Surrogate-model predictions

crystal	space group	case	functional	remark	result
Hf0.5Zr0.5O2 in hafnia's polar orthorhombic form, with Hf and Zr in alternate (001) planes	-	Cu occupying one Hf site adjacent to substitutional Sr on the Zr site	ML-estimated HSE06	shallow levels aren't counted	position of the -2/-3 level above the VBM 1.73 eV
ceria (CeO2)	Fm-3m	first-neighbour pair formed by the Ni_Ce substitutional defect and a single F atom replacing O	ML-predicted HSE06	shallow levels aren't counted	+1/0 level below the conduction band minimum 2.27 eV
wurtzite GaN	P63mc	O_i defect directly beside Nb occupying one Ga site	ML-HSE06	shallow levels aren't counted	ε(+2/0) − E_V 1.72 eV
hexagonal GeO2	-	Ca substituting for Ge next to a P_Ge substitution	ML-HSE06	-	binding energy of the pair in charge state +2 0.61 eV
corundum (Al2O3)	-	Se at a site normally held by O next to an extra O atom between lattice sites	ML-estimated HSE06	-	binding energy (positive if they attract) (between neutral defects) 0.74 eV
diamond-cubic Ge	Fd-3m	In at a site normally held by Ge and Se at a site normally held by Ge on neighbouring sites	ML-HSE06	-	binding energy associated with In_Ge(-1) + Se_Ge(+2) → In_Ge–Se_Ge(+1) 1.11 eV
SrTiO3	-	Ga interstitial in the +1 charge state, tetragonal	surrogate r2SCAN	-	diffusion barrier 0.89 eV
monoclinic ZrO2	-	Ge_Zr-Li_Zr complex	ML-HSE06	shallow levels aren't counted	ε(-3/-5) above the valence band maximum 4.26 eV
wurtzite AlN	-	nearest-neighbour pair of an interstitial K atom and an interstitial Cl atom	estimated HSE06	-	binding energy of the +1 complex 0.41 eV
2H-MoS2	P63/mmc	C_i defect as a nearest neighbour of an interstitial F atom	ML-HSE06	-	pair binding energy at total charge -1 0.7 eV
AlAs	-	+2 state of diffusing Si interstitials, zinc-blende	ML-r2SCAN	-	migration enthalpy 1.1 eV
BeO	P63mc	vacancy-mediated Cl diffusion, wurtzite, on O's site, paired with a vacancy of O, charge +1	ML-HSE06	-	migration barrier 5.12 eV
β-Ga2O3	-	N_i defect next to the Zr-on-Ga substitution	ML-HSE06	-	neutral binding energy 2.34 eV
silicon	-	complex of one P atom in place of a host Si atom and interstitial Fe at nearest-neighbour separation	ML-HSE06	shallow levels aren't counted	transition level above valence band (+1/0) 1.12 eV
TaC	Fm-3m	vacancy-mediated Au diffusion, rock-salt, on C's site, paired with a vacancy of C	ML-estimated r2SCAN	-	migration barrier 3.83 eV
cubic diamond (C)	-	Cu at a C site next to interstitial C	ML-estimated HSE06	-	complex binding energy for total charge -1 4.36 eV